Si/Si0.15625Ge0.84375 on Si0.75Ge0.25(001) was studied in ML-HSE06+SOC (remark: this method failed a lab check), where its VBO (first layer relative to the second layer) equals -0.76 eV. Within ML-HSE06+SOC, GaAs/Al0.625Ga0.375As on GaAs(110) (remark: this method failed a lab check) is found to have a CBO (second layer relative to the first layer) of 0.29 eV. Within ML-r²SCAN with HSE06's shift, a-InSbSe (atomic ratio In:Sb:Se = 16:28:56) (remark: a learned potential made the glass; this method failed a lab check) is found to have an estimated optical band gap (Tauc) of 1.12 eV. BiOI monolayer supported on Ti₂CCl₂ was studied in ML-r²SCAN+rVV10 with HSE06 band edges (remark: this method failed a lab check), where its n-type Schottky barrier equals -0.04 eV.